# Neural-network predictions for materials that may not exist

formula, method, remark, Young's modulus [GPa]
Al27.9B15.7O38.3N18 glass, ML-r²SCAN+rVV10, a learned potential made the glass, 149